Cu(111) on Ta3N5(110) (pseudobrookite structure) by ML-r2SCAN+rVV10 with HSE06 band edges → Schottky barrier height for electrons 0.34 eV
P63/mmc Mg(0001) on Pnma CaH2(100) by ML-r2SCAN+rVV10 with HSE06 band edges (remark: this method failed a lab check) → Schottky barrier height for electrons 1.25 eV
LaCuOS (102) (P4/nmm)/BeTe (110) (F-43m) interface by ML-r2SCAN+rVV10 with HSE06 band edges → VBO (LaCuOS relative to BeTe) -0.13 eV
triclinic Ag2VO2(AsO4) (space group P-1), carbon dopant on an arsenic site (C_As), in the growth limit that most favours this defect by ML-r2SCAN with HSE06 band edges (remark: further charges may be stable) → formation energy with the Fermi level at midgap 1.80 eV
monoclinic In5ReSi12 (space group P2/m), (001) face by an ML model of the study of adsorption in HSE06 (starting from r2SCAN's structures) → adsorption energy E_ads of Cl at the HSE06 level -0.74 eV
triclinic MgSi4VO8 (space group P-1) by ML-DFT-HSE06 → estimated energy gap 2.64 eV
Fm-3m Cu(100) on Pnnm RuP2(101) by ML-r2SCAN+rVV10 (remark: this method failed a lab check) → separation work 3.00 J m-2
tetragonal Rb5Ca6In2SnP9 (space group P4/nmm), native rubidium interstitial (Rb_i) by ML-DFT-HSE06 (remark: further charges may be stable) → (0/+1) defect level above the top of the valence band 1.52 eV
tetragonal YCaBi2 (space group P4/mmm) by ML-r2SCAN+rVV10 → elastic shear modulus 19.9 GPa
(V,Bi)Ox-inserted amorphous SiO2/HfO2 (inserted cations: 75% V, 25% Bi) by ML-DFT-r2SCAN (remark: a learned potential made the glass; this method failed a lab check; the HfO2 is largely crystalline) → gate threshold voltage shift -0.370 V
tetragonal Li3IrO3 (space group P42/mnm) by ML-DFT-r2SCAN (remark: without LO-TO splitting) → ω_max(Γ) 750 cm⁻¹
orthorhombic Er2AsSe (space group Pmmn), (010) face by ML-DFT-r2SCAN → electron work function 2.81 eV